Estimates, from a fitted model

Columns: ML-estimated heat conductivity [W/(m K)]; ML-estimated Young modulus [GPa]; ML-estimated highest zone-center phonon frequency [cm^-1]
gold bismuth sulfide Au3BiS3 (Pnma) | 0.490, 27, 340
holmium palladium oxide Ho2PdO4 | 4.35, 190, 617
iron silicide Fe0.05Si0.95 (Fd-3m) | 21.7, 160, 497
I-42d Rb0.3Na0.2GaCu0.45O2 | 2.12, 90, 823
Zn0.504Ba0.336Be0.04Hg0.12Se | 0.55, 59, 378
BaGe2B2O8 | 3.42, 120, 1128
KAsRh | 13.3, 46, 308
zirconium yttrium oxide Zr0.7Y0.3O1.926 | 3.02, 220, 762
Zn3Sn2S5 | 1.32, 58, 334
Mg2Si0.92Ge0.08 | 4.94, 110, 285
PtBi3 | 8.9, 58, 138
RbB5Mg3ZnO12 | 2.98, 100, 1407
N0.1Si0.9 | 13.3, 160, 684
Mn2SnC10I2O10 | 2.77, 25, 1953
IO | 2.23, 25, 657
HfAlAg3S5 | 0.424, 46, 457